1. AlAs/Zn0.875Mg0.125S0.5Se0.5, coherently strained to (110)-oriented GaAs: ML-HSE06 + SOC (remark: this method failed a lab check) hole barrier from the first layer into the second 0.9 eV
2. InxAl1−xAs (x = 0.5)/Hg0.3125Zn0.5Mg0.1875S0.5625Te0.4375, coherently strained to (001)-oriented InP: ML-HSE06 + SOC (remark: this method failed a lab check) hole barrier from the first layer into the second 0.1 eV